LaBi2O4Br in I-4 / ML-r2SCAN / phonon free energy F_ph(100 K) 38.0 meV atom⁻¹
Pd3CuRhO6 in C2/c / ML-r2SCAN / phonon free energy F_ph(100 K) 65.4 meV atom⁻¹
calcium nitride (Ca3N2) in P-3m1, no. 164 / ML-r²SCAN+rVV10 / phonon free energy F_ph(100 K) 48.5 meV atom⁻¹
HgGa2Te4 in I-4 / ML-r²SCAN+rVV10 / phonon free energy F_ph(100 K) 11.9 meV atom⁻¹
potassium zinc chloride (K2Zn3Cl8) in C2/m, no. 12 / ML-r²SCAN+rVV10 / phonon free energy F_ph(100 K) 22.0 meV atom⁻¹
calcium chromium oxide (CaCr2O6) in P321, no. 150 / ML-r2SCAN / phonon free energy F_ph(100 K) 71.5 meV atom⁻¹
M'-GdTaO4 / ML-r2SCAN / phonon free energy F_ph(100 K) 64.4 meV atom⁻¹
BeFeTi(PO4)3 in R3c / ML-r²SCAN+U / phonon free energy F_ph(100 K) 96.0 meV atom⁻¹
lithium magnesium zinc oxide (Li2Mg30Zn8O39) in P4/mmm, no. 123 / ML-r2SCAN / phonon free energy F_ph(100 K) 69.3 meV atom⁻¹
Nb13N2 in C2/m / ML-r2SCAN / phonon free energy F_ph(100 K) 37.4 meV atom⁻¹
strontium titanium tin oxide (Sr8TiSnO12) in R3c, no. 161 / ML-r2SCAN / phonon free energy F_ph(100 K) 48.0 meV atom⁻¹
Ag-Co-Al compound AgCo4Al5 in P-6m2, no. 187 / ML-r2SCAN / phonon free energy F_ph(100 K) 44.1 meV atom⁻¹
calcium beryllium hafnium oxide (Ca2BeHf2O7) in P-421m, no. 113 / ML-r2SCAN / phonon free energy F_ph(100 K) 66.9 meV atom⁻¹
Na2Li4Cd3Pb3F24 in Cmmm, no. 65 / ML-r2SCAN / phonon free energy F_ph(100 K) 43.1 meV atom⁻¹
Ba2Sr(BO3)2 in R-3m / ML-r2SCAN / phonon free energy F_ph(100 K) 77.0 meV atom⁻¹
La5O2CS4 in C2/m, no. 12 / ML-r2SCAN / phonon free energy F_ph(100 K) 36.7 meV atom⁻¹
calcium sulfide (CaS3) in Aea2, no. 41 / ML-r²SCAN+rVV10 / phonon free energy F_ph(100 K) 34.9 meV atom⁻¹
BaCoF4 in I4mm / ML-r2SCAN / phonon free energy F_ph(100 K) 36.9 meV atom⁻¹
NiP2Te2O10 in P1, no. 1 / ML-r²SCAN+U / phonon free energy F_ph(100 K) 81.9 meV atom⁻¹
gold indium sulfide (AuIn5S8) in F-43m, no. 216 / ML-r2SCAN / phonon free energy F_ph(100 K) 28.4 meV atom⁻¹
GdCuOSe in P4/nmm, no. 129 / ML-r2SCAN / phonon free energy F_ph(100 K) 30.5 meV atom⁻¹
copper cobalt oxide (Cu2Co2O5) in Pna21, no. 33 / ML-r2SCAN / phonon free energy F_ph(100 K) 72.2 meV atom⁻¹
barium calcium magnesium antimonide (BaCaMgSb2) in Cmc21, no. 36 / ML-r²SCAN+rVV10 / phonon free energy F_ph(100 K) 17.2 meV atom⁻¹
indium gallium vanadium fluoride (InGaVF6) in P312, no. 149 / ML-r²SCAN+U / phonon free energy F_ph(100 K) 43.9 meV atom⁻¹
Sr2ZnMoO6 in P21/c / ML-r2SCAN / phonon free energy F_ph(100 K) 54.6 meV atom⁻¹
ytterbium germanide (YbGe2) in Fd-3m, no. 227 / ML-r2SCAN / phonon free energy F_ph(100 K) 14.1 meV atom⁻¹
Ba2AlBi2AsS9 in Cmc21 / ML-r²SCAN+rVV10 / phonon free energy F_ph(100 K) 28.2 meV atom⁻¹
scandium aluminum indium oxide (ScAlInO4) in R-3m, no. 166 / ML-r2SCAN / phonon free energy F_ph(100 K) 70.3 meV atom⁻¹
GaBN2 in R3, no. 146 / ML-r2SCAN / phonon free energy F_ph(100 K) 110.2 meV atom⁻¹
AlO in Imm2 / ML-r2SCAN / phonon free energy F_ph(100 K) 82.7 meV atom⁻¹
neodymium titanium oxide (Nd4Ti3O12) in R-3, no. 148 / ML-r2SCAN / phonon free energy F_ph(100 K) 61.0 meV atom⁻¹
lithium copper manganese telluride (LiCuMn5Te8) in P-42m, no. 111 / ML-r2SCAN / phonon free energy F_ph(100 K) 15.7 meV atom⁻¹